Estimated by a model fitted to DFT

[surrogate r2SCAN+rVV10] hexagonal Ho (0001)/cubic BaMoO3 (111) interface: work of interfacial separation = 3.16 J/m^2
[surrogate r2SCAN+rVV10] cubic NdB6 (111)/413 MAX phase AlTi4N3 (0001) interface: work of interfacial separation = 3.88 J/m^2
[surrogate r2SCAN+rVV10] Pbcn Mo2C(101) on I41md NbAs(101): work of interfacial separation = 3.92 J/m^2
[surrogate r2SCAN+rVV10] TiSi2 (010) [Cmcm]/bcc Na (100) interface: work of interfacial separation = 1.26 J/m^2
[surrogate r2SCAN+rVV10] chalcopyrite AgAlTe2 (101)/hexagonal CaP (10-10) interface: work of interfacial separation = 0.91 J/m^2
[surrogate r2SCAN+rVV10] Pm-3n Nb3Sn(100) on Im-3m Fe(110): work of interfacial separation = 3.84 J/m^2
[surrogate r2SCAN+rVV10] hexagonal AlN (10-10)/rhombohedral SrNiF6 (10-10) interface: work of interfacial separation = 1.66 J/m^2
[surrogate r2SCAN+rVV10] hexagonal NbN (10-11)/tetragonal BaO2 (001) interface (remark: this method failed a lab check: work of separation): work of interfacial separation = 5.6 J/m^2
[surrogate r2SCAN+rVV10] monoclinic Nb2Se (100)/MAX-phase Ti2GaN (0001) interface: work of interfacial separation = 3.21 J/m^2
[surrogate r2SCAN+rVV10] tetragonal PrOCl (001)/tetragonal HfO2 (001) interface: work of interfacial separation = 0.38 J/m^2
[surrogate r2SCAN+rVV10] trigonal SrZn2P2 (0001)/orthorhombic BaH2 (001) interface: work of interfacial separation = 1.45 J/m^2
[surrogate r2SCAN+rVV10] Fd-3m LuIr2(111) on Cmc21 Al4CO4(110) (remark: this method failed a lab check: work of separation): work of interfacial separation = 2.08 J/m^2
[surrogate r2SCAN+rVV10] AlB2-type ThNi2 (10-11)/hcp Os (10-11) interface: work of interfacial separation = 4.74 J/m^2
[surrogate r2SCAN+rVV10] cubic CoAl (100)/tetragonal WB (112) interface: work of interfacial separation = 5.62 J/m^2
[surrogate r2SCAN+rVV10] tetragonal TaO2 (101)/CsCl-type YbPd (110) interface: work of interfacial separation = 2.11 J/m^2
[surrogate r2SCAN+rVV10] Ru(0001) on TiO2(110) (brookite structure) (remark: this method failed a lab check: a work of adhesion's change between two substrates): work of separation (WoS) = 1.43 J/m^2
[surrogate r2SCAN+rVV10] cementite-type Cr3C (010)/cubic MgPd (100) interface: work of interfacial separation = 4.14 J/m^2
[surrogate r2SCAN+rVV10] cubic YIr2 (100)/cubic Cu3TaS4 (100) interface (remark: this method failed a lab check: work of separation): work of interfacial separation = 2.26 J/m^2
[surrogate r2SCAN+rVV10] trigonal Si3N4 (10-10)/perovskite GdGaO3 (001) interface: work of interfacial separation = 4.12 J/m^2
[surrogate r2SCAN+rVV10] hexagonal La (0001)/wurtz-stannite Cu2HgSiS4 (010) interface (remark: this method failed a lab check: work of separation): work of interfacial separation = 2.01 J/m^2
[surrogate r2SCAN+rVV10] In (101) coating on rock salt-structured TiC (001) (remark: this method has passed no lab check, and failed one on pairs that react): work of separation (WoS) = 1.45 J/m^2
[surrogate r2SCAN+rVV10] cubic TaIr3 (111)/monoclinic Zn2V2O7 (110) interface (remark: this method failed a lab check: work of separation): work of interfacial separation = 1.73 J/m^2
[surrogate r2SCAN+rVV10] Na (110) coating on antifluorite-structured Na2O (110) (remark: this method failed a lab check: a work of adhesion's change between two substrates): work of separation (WoS) = 0.57 J/m^2
[surrogate r2SCAN+rVV10] cubic NiAl (110)/rhombohedral Pd20Te7 (01-12) interface: work of interfacial separation = 2.83 J/m^2
[surrogate r2SCAN+rVV10] Cu3Au(111) on KCl(110) (rock salt structure) (remark: this method failed a lab check: a work of adhesion's change between two substrates): work of separation (WoS) = 0.47 J/m^2
[surrogate r2SCAN+rVV10] hexagonal Ni3N (10-11)/orthorhombic InPO4 (112) interface (remark: this method failed a lab check: work of separation): work of interfacial separation = 1.63 J/m^2
[surrogate r2SCAN+rVV10] trigonal NiTe2 (0001)/orthorhombic Pt3Ge2 (100) interface: work of interfacial separation = 1.76 J/m^2
[surrogate r2SCAN+rVV10] cubic Li3Sb (110)/mullite-type Bi2Al4O9 (100) interface: work of interfacial separation = 0.95 J/m^2
[surrogate r2SCAN+rVV10] bcc Ta (100)/tetragonal TaP (103) interface: work of interfacial separation = 4.05 J/m^2
[surrogate r2SCAN+rVV10] Cmcm ScGe(010) on Im-3m W(110): work of interfacial separation = 3.21 J/m^2
[surrogate r2SCAN+rVV10] B20 PdGa (110)/monoclinic InTaO4 (010) interface (remark: this method failed a lab check: work of separation): work of interfacial separation = 1.2 J/m^2
[surrogate r2SCAN+rVV10] Immm V3B4(001) on P-4m2 AlInP2(100) [zincblende (110)] (remark: this method failed a lab check: work of separation): work of interfacial separation = 3.02 J/m^2